Task: estimate the ML-r2SCAN result for KTlH2F4 (I422).
Answer: bulk modulus B0 27.2 GPa

Task: estimate the ML-r2SCAN result for RhCaCsF6 (Imma) (remark: without LO-TO splitting).
Answer: ω_max(Γ) 576 cm⁻¹

Task: estimate the ML-LDA result for Ba4NbAs4 (P42/nmc).
Answer: modulus of rigidity 16.4 GPa

Task: estimate the ML-r2SCAN+rVV10 with HSE06 band edges result for P-6m2 WN(0001) on Fm-3m CrN(100) (remark: this method failed a lab check).
Answer: n-SBH 0.29 eV

Q: What does ML-r2SCAN give for the (211) facet of BiGaSc6 (P4/mmm)?
A: The DFT-r2SCAN CO adsorption energy is -3.42 eV.

Task: estimate the ML-r2SCAN+rVV10 with HSE06 band edges result for a Zr-for-Y substitution in YNaSe2 (R-3m) (remark: further charges may be stable).
Answer: (0/1+) donor level above the valence band 2.08 eV

Q: What does ML-r2SCAN give for ZnMg3Ca2P4 (P21)?
A: The electronic dielectric permittivity εel (r2SCAN meta-GGA) is 7.71.

Task: estimate the ML-r2SCAN+rVV10 with HSE06 band edges result for Pt3Sn(111) on BeAl2O4(101) (olivine structure).
Answer: n-SBH 5.13 eV

Task: estimate the ML-r2SCAN result for the (01-12) facet of Ni7GaZn10Hf2 (R3m).
Answer: electron work function 4.35 eV

Task: estimate the ML-r2SCAN+rVV10 result for a-Si56H30O14 (1.966 g/cc) (remark: a learned potential made the glass).
Answer: E-modulus 59 GPa

Task: estimate the ML-r2SCAN+rVV10 result for the (011) facet of InMgBiTe3 (Cmcm) (from the bulk band edges).
Answer: ionisation energy 4.92 eV

Q: What does ML-HSE06 + spin-orbit coupling give for the junction between InAlAs (In fraction 0.75) and In0.625Al0.25Ga0.125As0.6875Sb0.3125, pseudomorphic on GaSb(001) (remark: this method failed a lab check)?
A: The VBO (In0.75Al0.25As relative to In0.625Al0.25Ga0.125As0.6875Sb0.3125) is -0.21 eV.

Q: What does ML-r2SCAN give for RhRu5Hf6 (Immm)?
A: The unscreened plasma frequency is 4.06 eV.

Task: estimate the ML-r2SCAN result for CuDyEuS3 (Pnma).
Answer: ΔHf -1.94 eV per atom

Task: estimate the ML-DD-RSH-CAM result for a Sb-for-Sn substitution in Sn3Ba2O8 (C2/m) (remark: further charges may be stable).
Answer: (0/1+) donor level above the valence band 5.42 eV

Task: estimate the ML-r2SCAN result for an amorphous SiO2/HfO2 stack with an oxide layer whose cations are 50% magnesium and 50% vanadium (remark: a learned potential made the glass; this method failed a lab check; the HfO2 is largely crystalline).
Answer: ΔVt -0.202 V

Task: estimate the ML-r2SCAN result for a single oxygen impurity atom in Ag (Fm-3m).
Answer: solution energy referenced to the solute's elemental chemical potential 0.31 eV

Q: What does ML-HSE06 give for In2Ba7Se6F8 (C2/m)?
A: The ε∞ is 4.26.

Task: estimate the ML-r2SCAN result for Nb4AsP3O20 (P1).
Answer: electronic dielectric permittivity εel (r2SCAN meta-GGA) 3.91

Q: What does ML-r2SCAN give for PbSc3LaS7 (Cc)?
A: The electronic dielectric permittivity εel (r2SCAN meta-GGA) is 7.76.

Q: What does ML-r2SCAN+rVV10 with HSE06 band edges give for the cubic CaSe(100)/cubic ZrO2(111) interface?
A: The VBO (CaSe relative to ZrO2) is 2.59 eV.

Task: estimate the ML-r2SCAN result for the crystalline Hf3AlC4–a-Al2O3 interface (remark: a learned potential made the glass).
Answer: work per unit area to separate the interface without relaxation 3.04 J/m²

Q: What does ML-r2SCAN give for Mg7SrO8 (C2/m)?
A: The bulk modulus B0 is 142 GPa.

Q: What does ML-HSE06 + spin-orbit coupling give for the junction between ZnS and Zn0.625Cd0.375S0.125Se0.875, pseudomorphic on InP(110) (remark: this method failed a lab check)?
A: The CBO (Zn0.625Cd0.375S0.125Se0.875 relative to ZnS) is -0.17 eV.